Estimates, from a fitted model

Columns: ML-estimated formation enthalpy [eV per atom]; ML-estimated Debye temperature [K]
ordered Zr$_{0.5}$Ti$_{0.5}$S$_2$: -1.59 296
Li$_4$SiO$_4$ (lithium orthosilicate): -2.69 762
Ce$_2$MnAs$_3$: -1.27 256
CsPrSe$_2$ (R$\bar{3}$m): -1.99 196
AlIr$_7$ (Fm$\bar{3}$m): -0.24 388
AgInBr$_4$: -0.87 118
CuO6: -0.06 267
Y$_3$Al$_{1.8}$Se$_{0.2}$ (P4$_2$/mnm): -0.58 304